Surrogate-model predictions

## ferroelectric orthorhombic HfO$_2$, $\mathrm{Lu_{Hf}}$–$\mathrm{Si_{Hf}}$ pair
surrogate DFT-HSE06 results
pair binding energy ($\mathrm{Lu_{Hf}}^{-}$ + $\mathrm{Si_{Hf}}^{+}$ -> ($\mathrm{Lu_{Hf}}$-$\mathrm{Si_{Hf}}$)$^{0}$, energy cost of separating the pair): 0.39 eV